{"formula": "Sr3MgAs", "sg": "Pnma", "xc": "ML-r2SCAN+rVV10", "specific heat capacity at constant volume c_V (T = 298 K) [kJ/(kg K)]": 0.333}
{"formula": "Li4HgTeO6", "sg": "C2", "xc": "ML-r2SCAN+U", "specific heat capacity at constant volume c_V (T = 298 K) [kJ/(kg K)]": 0.512}
{"formula": "Ca7Rh3Se4O21", "sg": "P4/mmm", "xc": "ML-r2SCAN+rVV10", "specific heat capacity at constant volume c_V (T = 298 K) [kJ/(kg K)]": 0.541}
{"formula": "Sc5Zr3Mg8", "sg": "R-3m", "xc": "ML-DFT (r2SCAN)", "specific heat capacity at constant volume c_V (T = 298 K) [kJ/(kg K)]": 0.539}
{"formula": "Ti2VTeO6", "sg": "Pmmn", "xc": "ML-r2SCAN+rVV10", "specific heat capacity at constant volume c_V (T = 298 K) [kJ/(kg K)]": 0.514}
{"formula": "FeLu(CO3)(OH)", "sg": "P6_3/m", "xc": "ML-r2SCAN+rVV10", "specific heat capacity at constant volume c_V (T = 298 K) [kJ/(kg K)]": 0.424}
{"formula": "Tl3PaO4", "sg": "P63", "xc": "ML-DFT (r2SCAN)", "specific heat capacity at constant volume c_V (T = 298 K) [kJ/(kg K)]": 0.197}
{"formula": "Na4Al3Si3O12Cl", "sg": "P-43n", "xc": "ML-DFT (r2SCAN)", "specific heat capacity at constant volume c_V (T = 298 K) [kJ/(kg K)]": 0.810}
{"formula": "CaY2HfTe6", "sg": "P-6m2", "xc": "ML-DFT (r2SCAN)", "specific heat capacity at constant volume c_V (T = 298 K) [kJ/(kg K)]": 0.208}
{"formula": "Cu2Fe21B6", "sg": "Fm-3m", "xc": "ML-DFT (r2SCAN)", "specific heat capacity at constant volume c_V (T = 298 K) [kJ/(kg K)]": 0.445}
{"formula": "PbBi8Se", "sg": "Imm2", "xc": "ML-r2SCAN+rVV10", "specific heat capacity at constant volume c_V (T = 298 K) [kJ/(kg K)]": 0.133}
{"formula": "Cs3BiTe3", "sg": "P2_13", "xc": "ML-r2SCAN+rVV10", "specific heat capacity at constant volume c_V (T = 298 K) [kJ/(kg K)]": 0.174}
{"formula": "Ca3Mn2Fe4RuO15", "sg": "R-3m", "xc": "ML-r2SCAN+U", "specific heat capacity at constant volume c_V (T = 298 K) [kJ/(kg K)]": 0.595}
{"formula": "Nb8Ni7GeP7Pd", "sg": "P3", "xc": "ML-DFT (r2SCAN)", "specific heat capacity at constant volume c_V (T = 298 K) [kJ/(kg K)]": 0.344}
{"formula": "Ag2NiSnO4", "sg": "P2/m", "xc": "ML-r2SCAN+U", "specific heat capacity at constant volume c_V (T = 298 K) [kJ/(kg K)]": 0.352}
{"formula": "NbPt", "sg": "Pm-3m", "xc": "ML-DFT (r2SCAN)", "specific heat capacity at constant volume c_V (T = 298 K) [kJ/(kg K)]": 0.166}
{"formula": "V2GeSi3", "sg": "C222_1", "xc": "ML-DFT (r2SCAN)", "specific heat capacity at constant volume c_V (T = 298 K) [kJ/(kg K)]": 0.499}
{"formula": "In4SbP3", "sg": "P-43m", "xc": "ML-r2SCAN+rVV10", "specific heat capacity at constant volume c_V (T = 298 K) [kJ/(kg K)]": 0.273}
{"formula": "ZrTiV2O6", "sg": "R3", "xc": "ML-DFT (r2SCAN)", "specific heat capacity at constant volume c_V (T = 298 K) [kJ/(kg K)]": 0.567}
{"formula": "Nd6PdPt2O15", "sg": "Pnnm", "xc": "ML-DFT (r2SCAN)", "specific heat capacity at constant volume c_V (T = 298 K) [kJ/(kg K)]": 0.300}
{"formula": "CuScP2Se6", "sg": "P-31c", "xc": "ML-r2SCAN+rVV10", "specific heat capacity at constant volume c_V (T = 298 K) [kJ/(kg K)]": 0.353}
{"formula": "Sr3Cu3Si2O10", "sg": "P-1", "xc": "ML-DFT (r2SCAN)", "specific heat capacity at constant volume c_V (T = 298 K) [kJ/(kg K)]": 0.503}
{"formula": "In4Se3F2", "sg": "C2/m", "xc": "ML-r2SCAN+rVV10", "specific heat capacity at constant volume c_V (T = 298 K) [kJ/(kg K)]": 0.288}
{"formula": "CsAsF6", "sg": "R-3", "xc": "ML-DFT (r2SCAN)", "specific heat capacity at constant volume c_V (T = 298 K) [kJ/(kg K)]": 0.491}
{"formula": "Fe3Te4S2", "sg": "P-3", "xc": "ML-DFT (r2SCAN)", "specific heat capacity at constant volume c_V (T = 298 K) [kJ/(kg K)]": 0.286}
{"formula": "KLiMn2C4S12", "sg": "P-4m2", "xc": "ML-r2SCAN+U", "specific heat capacity at constant volume c_V (T = 298 K) [kJ/(kg K)]": 0.706}
{"formula": "SrIr2O5", "sg": "Pbcm", "xc": "ML-DFT (r2SCAN)", "specific heat capacity at constant volume c_V (T = 298 K) [kJ/(kg K)]": 0.278}
{"formula": "NdBO3", "sg": "P-1", "xc": "ML-DFT (r2SCAN)", "specific heat capacity at constant volume c_V (T = 298 K) [kJ/(kg K)]": 0.410}
{"formula": "rhombohedral HoOF", "xc": "ML-DFT (r2SCAN)", "specific heat capacity at constant volume c_V (T = 298 K) [kJ/(kg K)]": 0.310}
{"formula": "Mn3GaVTe8", "sg": "R3m", "xc": "ML-DFT (r2SCAN)", "specific heat capacity at constant volume c_V (T = 298 K) [kJ/(kg K)]": 0.239}
{"formula": "V2SiGeF12", "sg": "Pmn2_1", "xc": "ML-r2SCAN+U", "specific heat capacity at constant volume c_V (T = 298 K) [kJ/(kg K)]": 0.733}
{"formula": "CaIr2Si2", "sg": "I4/mmm", "xc": "ML-DFT (r2SCAN)", "specific heat capacity at constant volume c_V (T = 298 K) [kJ/(kg K)]": 0.230}